Estimates for ideal, clean interfaces

[ML-estimated r2SCAN+rVV10] Im-3m V(100) on P21/m TaSe3(001): work of separation = 2.9 J/m²
[ML-estimated r2SCAN+rVV10] TiSi₂(021) (Cmcm) with a cubic Pb(111) overlayer: work of separation = 1.36 J/m²
[ML-estimated r2SCAN+rVV10] tetragonal TaO₂(100) with a tetragonal Ti₂N(110) overlayer: work of separation = 2.56 J/m²
[ML-estimated r2SCAN+rVV10] hexagonal MoP(10-10) with a cubic Nb₃Ge(100) overlayer: work of separation = 3.6 J/m²